compound & space group & case & theory & formation energy of a pair of neighbouring anti-site defects [eV] \\
\hline
orthorhombic AcSc$_3$C$_4$ & Immm & Ac and Sc on each other's sites, charge: 0 & ML-r2SCAN meta-GGA & 2.18 \\
orthorhombic Y$_4$GeTe$_3$ & Cmmm & Y and Ge on each other's sites, charge: 0 & ML-r2SCAN meta-GGA & 6.13 \\
cubic LuNa$_3$S$_4$ & P$\bar{4}$3m & Na and Lu on each other's sites, charge: 0 & ML-r2SCAN meta-GGA & 0.71 \\
monoclinic La$_4$SiSb$_2$Se & P2/m & Sb and Si on each other's sites, charge: 0 & ML-r2SCAN+rVV10 & -0.08 \\
rhombohedral BiP$_3$ & R$\bar{3}$m & P and Bi on each other's sites, charge: 0 & ML-r2SCAN meta-GGA & 1.01 \\
monoclinic copper monotelluride (CuTe) & C2 & Te and Cu on each other's sites, charge: 0 & ML-r2SCAN meta-GGA & 2.35 \\
cubic MoBaO$_3$ & Pm$\bar{3}$m & Ba and Mo on each other's sites, charge: 0 & ML-r2SCAN meta-GGA & 7.64 \\
chalcopyrite-ordered GaInAs$_2$ & - & Ga and In on each other's sites, charge: 0 & ML-r2SCAN meta-GGA & 0.09 \\
orthorhombic Ba$_3$SbAs & Pnma & Ba and Sb on each other's sites, charge: 0 & ML-r2SCAN meta-GGA & 4.25 \\
BaGeN & P4/nmm & Ba and Ge on each other's sites, charge: 0 & ML-r2SCAN meta-GGA & 4.17 \\
CuSnO3 & Pmma & Cu and Sn on each other's sites, charge: 0 & ML-r2SCAN+rVV10 & 1.52 \\
cubic ZnCd$_2$Au & Fm$\bar{3}$m & Zn and Au on each other's sites, charge: 0 & ML-r2SCAN meta-GGA & 0.16 \\